These calculated values have been blurred a little, so none is exact

- hexagonal boron nitride, H–Be complex (H_i–Be_B): approximate HSE06 hybrid DFT binding energy E_b (neutral defects, energy released on pairing) 4.52 eV